Estimates only: a machine-learned model predicted what each named method would give, and no value below is a calculation or measurement. Some random noise has been added.

For the Br_Si substitutional defect in the first coordination shell of Pd occupying one Ge site in SiGe, the neutral-pair binding energy at the surrogate HSE06 level of theory is 1.8 eV.
With the surrogate r2SCAN functional, the work of adhesion (energy per area to part the interface into relaxed surfaces, leaving the impurity where the energy is lower) for InTaO4(010) (wolframite structure) covered first with Cl impurities at 5.4e14 cm⁻² and then with Pt3Sn(111) (remark: not checked against measurements) works out to 0.1 J/m².
[surrogate HSE06] The stepwise interstitial binding energy for one Ag atom in an interstitial position bound to the vacancy-centred In3V cluster in Si (remark: all defects neutral) is 2.11 eV.
Method: surrogate r2SCAN; property: bulk-to-interface segregation energy; structure: a single Au interstitial placed at the Ni2Ge-on-Ge(110) interface (remark: an idealized interface); value: -2.4 eV.
For RuAl(110) bonded to VC(001) (rock salt structure) with an amount of F equivalent to 0.17 ML in between (remark: not checked against measurements), we find the surrogate r2SCAN relaxed film-substrate work of separation to be 1.5 J/m².
For Nb occupying one Ge site as a nearest neighbour of an extra Ta atom between lattice sites in Ge, surrogate HSE06 gives the binding energy (energy released when two neutral defects form a neutral pair) as about 1.79 eV.
